Estimates for ideal, clean interfaces

crystal & theory & remark & result \\
\hline
Pm-3m TbHg(111) on Im-3m Li(110) & surrogate r2SCAN+rVV10 & - & interface separation energy 1.5 J/m^2 \\
film of Mg(10$\bar{1}$1) on Ru$_{7}$B$_{3}$(10$\bar{1}$0) & surrogate r2SCAN+rVV10 & - & interface separation energy 3.5 J/m^2 \\
I4/mmm In(101) on Fm-3m ThSe(100) & surrogate r2SCAN+rVV10 & - & interface separation energy 1.3 J/m^2 \\
film of Nb$_{2}$O$_{5}$(100) on K$_{2}$Se(111) & surrogate r2SCAN+rVV10 & - & interface separation energy 0.4 J/m^2 \\
Pm-3m HoRh(110) on I41/amd ZrSiO4(110) & surrogate r2SCAN+rVV10 & this method failed a lab check: work of separation & interface separation energy 1.5 J/m^2 \\
film of Bi$_{2}$Ir$_{2}$O$_{7}$(110) on CaCl$_{2}$(010) & surrogate r2SCAN+rVV10 & this method failed a lab check: work of separation & interface separation energy 0.8 J/m^2 \\
Ce(111) deposited on Si-terminated Mo$_{3}$Si(110) & surrogate r2SCAN+rVV10 & this method has passed no lab check, and failed one on pairs that react & work of interfacial separation per unit area 3.3 J/m^2 \\
film of LaCuO$_{2}$(01$\bar{1}$2) on Sn$_{2}$S$_{3}$(001) & surrogate r2SCAN+rVV10 & - & interface separation energy 0.5 J/m^2 \\
film of IrGe$_{4}$(10$\bar{1}$1) on ZnCl$_{2}$(110) & surrogate r2SCAN+rVV10 & this method failed a lab check: work of separation & interface separation energy 0.4 J/m^2 \\
film of Au(100) on Bi$_{2}$Ir$_{2}$O$_{7}$(100) & surrogate r2SCAN+rVV10 & - & interface separation energy 1.1 J/m^2 \\
Ta(110) deposited on CoSi(110) & surrogate r2SCAN+rVV10 & this method has passed no lab check, and failed one on pairs that react & work of interfacial separation per unit area 4.2 J/m^2 \\
film of B$_{6}$O(10$\bar{1}$1) on Cs$_{2}$S(001) & surrogate r2SCAN+rVV10 & - & interface separation energy 1.1 J/m^2 \\